Surrogate-model predictions

[ML-r²SCAN+rVV10] Nb6C5(110) [C2/m] deposited on Co2B(110) [I4/mcm]: work of interfacial separation = 4.34 J m-2
[ML-r²SCAN+rVV10] Zr(10-10) [P6_3/mmc] deposited on ScB2(0001) [P6/mmm]: work of interfacial separation = 7.76 J m-2
[ML-r²SCAN+rVV10] NaI(100) [Fm-3m] deposited on HfO2(100) [Pca2_1]: work of interfacial separation = 0.39 J m-2
[ML-r²SCAN+rVV10] Co2MnAl(110) [Fm-3m] deposited on Ti3AlN(110) [Pm-3m]: work of interfacial separation = 4.35 J m-2
[ML-r²SCAN+rVV10] I4/mmm Bi2O2Se(103) on Pm-3m BaZrO3(110): work of interfacial separation = 1.33 J m-2
[ML-r²SCAN+rVV10] CaZnF4(001) [I4_1/a] deposited on BN(100) [F-43m]: work of interfacial separation = 2.72 J m-2
[ML-r²SCAN+rVV10] P-3m1 PtTe2(0001) on P63/mmc K3Sb(0001) (remark: this method failed a lab check: work of separation): work of interfacial separation = 0.45 J m-2
[ML-r²SCAN+rVV10] Al(110) [Fm-3m] deposited on La2BiO2(101) [I4/mmm]: work of interfacial separation = 1.25 J m-2
[ML-r²SCAN+rVV10] P-3m1 NiTe2(0001) on Fd-3m YRh2(111): work of interfacial separation = 2.4 J m-2
[ML-r²SCAN+rVV10] C(0001) [P6_3/mmc] deposited on Pr2O2Se(0001) [P-3m1] (remark: this method failed a lab check: work of separation): work of interfacial separation = 0.35 J m-2
[ML-r²SCAN+rVV10] W(110) on BN(0001) (layered boron nitride structure) (remark: this method failed its lab check): work of separation (WoS) = 0.94 J m-2
[ML-r²SCAN+rVV10] P3112 V6C5(0001) on R-3m Ca2AsI(0001) (remark: this method failed a lab check: work of separation): work of interfacial separation = 0.69 J m-2
[ML-r²SCAN+rVV10] CuPd(110)/HfO2(210) (polar orthorhombic hafnia structure) interface (remark: this method failed a lab check: a work of adhesion's change between two substrates): work of separation (WoS) = 1.34 J m-2
[ML-r²SCAN+rVV10] HfO2(011) [Pbca] deposited on La4Ti3O12(0001) [R-3]: work of interfacial separation = 1.74 J m-2
[ML-r²SCAN+rVV10] R-3c Zr3O(0001) on P-3m1 PtSe2(0001): work of interfacial separation = 2.35 J m-2
[ML-r²SCAN+rVV10] Co2MnSi(110) [Fm-3m] deposited on V3Sb(110) [Pm-3n]: work of interfacial separation = 4.87 J m-2
[ML-r²SCAN+rVV10] InAs(100) [F-43m] deposited on AgCl(100) [Fm-3m]: work of interfacial separation = 0.8 J m-2
[ML-r²SCAN+rVV10] Fm-3m TbTe(100) on P6322 BaAl2O4(0001) (remark: this method failed a lab check: work of separation): work of interfacial separation = 1.04 J m-2
[ML-r²SCAN+rVV10] Nb2B3(010) [Cmcm] deposited on ZnP2(001) [P4_32_12] (remark: this method failed a lab check: work of separation): work of interfacial separation = 2.03 J m-2
[ML-r²SCAN+rVV10] La(001)/LiCl(001) (rock salt structure) interface (remark: this method failed a lab check: a work of adhesion's change between two substrates): work of separation (WoS) = 0.34 J m-2
[ML-r²SCAN+rVV10] SrTl(111) [Pm-3m] deposited on YPd3(111) [Pm-3m]: work of interfacial separation = 2.43 J m-2
[ML-r²SCAN+rVV10] Pt(100) [Fm-3m] deposited on WC(11-20) [P-6m2]: work of interfacial separation = 5.5 J m-2
[ML-r²SCAN+rVV10] Fd-3m ZrW2(110) on Pm-3m SrHg(110): work of interfacial separation = 2.49 J m-2
[ML-r²SCAN+rVV10] P-3m1 Sb2Te(0001) on I4/mmm In(101): work of interfacial separation = 0.52 J m-2
[ML-r²SCAN+rVV10] Cu(001)/V-ended V3Si(111) (A15 structure) interface (remark: this method has passed no lab check, and failed one on pairs that react): work of separation (WoS) = 3.55 J m-2
[ML-r²SCAN+rVV10] Mo3Ga(100) [Pm-3n] deposited on NiMnSb(111) [F-43m]: work of interfacial separation = 3.8 J m-2
[ML-r²SCAN+rVV10] BaAg2(011) [Imma] deposited on TaAs(001) [I4_1md]: work of interfacial separation = 1.8 J m-2
[ML-r²SCAN+rVV10] MgB2(10-11) [P6/mmm] deposited on WC(10-10) [P-6m2]: work of interfacial separation = 3.46 J m-2
[ML-r²SCAN+rVV10] PbF4(001) [I4/mmm] deposited on SnS2(0001) [P-3m1]: work of interfacial separation = 0.2 J m-2
[ML-r²SCAN+rVV10] P42/mnm IrO2(100) on C2/m BaBiO3(010) (remark: this method failed a lab check: work of separation): work of interfacial separation = 2.18 J m-2
[ML-r²SCAN+rVV10] Bi2O2Se(101) [I4/mmm] deposited on CuRhO2(01-12) [R-3m]: work of interfacial separation = 1 J m-2
[ML-r²SCAN+rVV10] P-4m2 Ga2AsP(001) [zincblende (100)] on Cmcm AgCuS(010): work of interfacial separation = 1.19 J m-2